# Machine-learning estimates for real and hypothetical materials

We ran ML-HSE06 on a learned potential's paths on Lu migration by the vacancy mechanism in Lu2O3 in Ia-3 (charge: 3, path: the easiest) and found that its barrier height for migration is 2.46 eV.
When NaTl$_{2}$NpCl$_{6}$ (sodium thallium neptunium chloride) in C2/m is calculated with ML-r2SCAN+U+rVV10, the CBM effective mass is 1.35 m_e.
When La$_{2}$GeSe$_{4}$ in Fd-3m is calculated with ML-r2SCAN and r2SCAN+rVV10, the electronic part of the relative permittivity (ε$_{el}$) is 8.1.
We ran ML-r²SCAN on Ta$_{3}$Lu/amorphous Al$_{2}$O$_{3}$ (remark: a learned potential made the glass; this method failed a lab check) and found that its EWF is 3.52 eV.
When CuAl2 on α-Ga2O3(11-20) is calculated with ML-r2SCAN with HSE06 band edges (remark: this method failed a lab check), the electron injection barrier is -0.02 eV.
When Sc$_{3}$Cu$_{8}$Ag intermetallic in P3m1 is calculated with ML-r²SCAN, the estimated energy band gap is 0.00 eV.
When CdAlAsS in Pca2$_{1}$ is calculated with ML-HSE06+D3, the enthalpy of formation is -0.70 eV/atom.
When Ir$_{4}$GaGe$_{4}$ (iridium gallium germanide) in P-4c2 is calculated with ML-r²SCAN, the enthalpy of formation is -0.31 eV/atom.
When a ScPd/BP (110) Schottky junction is calculated with ML-r2SCAN with HSE06 band edges (remark: this method failed a lab check), the electron injection barrier is 1.28 eV.
We ran ML-HSE06 on Na3Pb12WSe18 in Immm and found that its estimated energy band gap is 0.39 eV.
When Pt (001) on top of scheelite-structured PbWO$_{4}$ (101) is calculated with ML-r2SCAN+rVV10 with HSE06 band edges, the electron injection barrier is 2.62 eV.
We ran ML-HSE06 on the C$_{18}$H$_{32}$ZnI$_{2}$O$_{8}$P$_{2}$(111) surface in P-1 (from the bulk band edges) and found that its ionization potential (IP) is 6.12 eV.
We ran ML-r²SCAN on NpTe$_{2}$ (neptunium telluride) in P4/nmm and found that its ρ(300 K) is 35.1 μΩ-cm.
We ran ML-HSE06 on a learned potential's paths on B vacancy migration in BaYO(BO3) in C2 (ion charge: 2, path: the easiest) and found that its barrier height for migration is 1.65 eV.
We ran ML-r2SCAN+rVV10 on glassy In-Al-Zn-O (cation ratio In:Al:Zn = 70:19:11) (remark: a learned potential made the glass) and found that its Young modulus is 111 GPa.
When ZnTe$_{9}$Pt$_{4}$ in Pm-3m is calculated with ML-r²SCAN, the ρ(300 K) is 56 μΩ-cm.
When hydrogen at an interstitial site in Sc$_{2}$TeS$_{2}$ in Immm is calculated with an ML model of the study of a defect (r2SCAN+rVV10, against HSE06's band edges) (remark: further charges may be stable), the defect formation energy E$_{f}$ (E$_{F}$ at midgap, most favorable chemical potentials) is 1.25 eV.
We ran ML-HSE06 on CsRb$_{2}$BSe$_{3}$ in Cm and found that its estimated energy band gap is 3.20 eV.
We ran ML-r²SCAN on Sc$_{4}$FeV intermetallic in C2/c and found that its B$_{0}$ is 62 GPa.
When CuAu(101) on ZrO2-ended BaZrO3(001) (cubic perovskite structure) is calculated with ML-r2SCAN+rVV10 with HSE06 band edges, the electron injection barrier is 2.00 eV.
We ran ML-r2SCANh on In$_{2}$BiP$_{3}$O$_{12}$ in P6$_{3}$/m (remark: without LO-TO splitting) and found that its highest-frequency Γ mode without LO–TO splitting is 1195 cm⁻¹.
When Sr$_{16}$ZnGe$_{7}$PtRh$_{7}$ in I4mm is calculated with ML-r²SCAN, the shear modulus G is 22.4 GPa.
When NiSnPdAu intermetallic in Pmm2 is calculated with ML-r²SCAN, the estimated energy band gap is 0.00 eV.
We ran ML-r2SCAN+rVV10 with HSE06 band edges on the tetragonal SrMoO$_{4}$ (001)/orthorhombic Mg$_{2}$SiO$_{4}$ (101) interface and found that its valence band offset ΔE$_{v}$ (positive if lower in Mg$_{2}$SiO$_{4}$) is -0.99 eV.
When Ti (0001) on top of ZrO$_{2}$ (101) (tetragonal zirconia type) is calculated with ML-r2SCAN+rVV10 with HSE06 band edges, the electron injection barrier is 1.14 eV.
When Yb on In2AsP(110) is calculated with ML-r²SCAN, the areal energy density of the interface is -3.12 J m-2.
We ran ML-r²SCAN on amorphous SiO2/HfO2 with an oxide layer of 50% Ga and 50% In (remark: a learned potential made the glass; this method failed a lab check; the HfO2 is largely crystalline) and found that its Vth change is -0.037 V.
We ran ML-r2SCAN with HSE06's shift on amorphous Ge4Te54Se42 (remark: a learned potential made the glass; this method failed a lab check) and found that its estimated E$_{Tauc}$ is 0.71 eV.
When amorphous La34Ni31Sr24Si11 oxide is calculated with ML-r²SCAN (remark: a learned potential made the glass), the static relative permittivity ε$_{r}$ is 16.6.
When RbMoSbO$_{6}$ in P4$_{1}$ (temperature: 300) is calculated with ML-r²SCAN, the Tr(κ$_{L}$)/3 of the isotopically pure material at 300 K (BTE, r2SCAN functional) is 1.45 W/m-K.
We ran ML-r²SCAN on a (110)-oriented surface of LiZr$_{2}$Zn$_{3}$ intermetallic in P4$_{3}$32 and found that its work function is 3.79 eV.
When Ba$_{2}$Gd$_{2}$O$_{5}$ (barium gadolinium oxide) in P3$_{1}$ is calculated with ML-r²SCAN (remark: without LO-TO splitting), the highest-frequency Γ mode without LO–TO splitting is 596 cm⁻¹.